The (203) surface of ZrVW (#129) was studied in ML-DFT-r2SCAN, where its E$_{vac}$ − E$_{F}$ equals 3.75 eV.